## ordered Ga0.2Al0.8Sb in Imm2, neutral Al vacancy defect (Vac_{Al}), aluminum chemical potential at its upper limit
ML-r²SCAN+rVV10 results
E_form: 2.97 eV

## Ga2Rh3 in R-3m, (02-21) face
ML-DFT (r2SCAN) results
work function φ: 4.74 eV

## K2MgS4Si in P42/mcm, (100) face
ML-RPBE results
N adsorption energy (RPBE): 2.20 eV

## Na(110)/SrO(110) (rock salt structure) stack
ML-r²SCAN+rVV10 with HSE06 band edges results
ΦBn: 0.98 eV